These calculated values have been blurred a little, so none is exact.

For the p-type SBH for the tetragonal MoO₂(001)/orthorhombic GeS(001) contact (remark: this method failed a lab check: a barrier's change between two metals on one substrate), the approximate r²SCAN+rVV10 with HSE06 band edges value is 0.63 eV.
When the cubic Laves phase MgCu₂(110)/orthorhombic Sb₂Se₃(100) contact (remark: this method failed a lab check: a barrier's change between two metals on one substrate) is treated with approximate r²SCAN+rVV10 with HSE06 band edges, the p-type SBH is about 1.0 eV.
The table lists the approximate r²SCAN+rVV10 with HSE06 band edges p-type SBH for the fcc Cu(111)/hexagonal Si₃N₄(0001) contact (remark: this method failed a lab check: a barrier's change between two metals on one substrate) as about 1.6 eV.
In this work, the p-type SBH for NbNi3 on Ge(111) (remark: this method failed its lab check) at the approximate r²SCAN with HSE06 band edges level is about -0.6 eV.
Approximate r²SCAN with HSE06 band edges puts the p-type SBH for the NbB₂–InP(001) interface (remark: this method failed a lab check: a barrier's change between two contacts on one III–V crystal; this method failed a lab check: a barrier's change between two nitrides or other such compounds on Si or Ge) at about 0.96 eV.
With the approximate r²SCAN with HSE06 band edges functional, the p-type SBH for the Ta₂Ni–AlGaN₂(0001) interface (remark: this method failed its lab check) works out to about 3.46 eV.
Here the p-type SBH for Nb2Se3 on SiGe(110) (remark: this method failed its lab check) is given by approximate r²SCAN with HSE06 band edges as 0.27 eV.
Checked the approximate r²SCAN+rVV10 with HSE06 band edges p-type SBH for the cubic ThN(100)/cubic BaF₂(111) contact (remark: this method failed a lab check: a barrier's change between two metals on one substrate) and got 7.30 eV.
At the approximate r²SCAN+rVV10 with HSE06 band edges level, the p-type SBH for the cubic NiAl(110)/triclinic In₄Sn₃O₁₂(001) contact (remark: this method failed a lab check: a barrier's change between two metals on one substrate) is 3.2 eV.
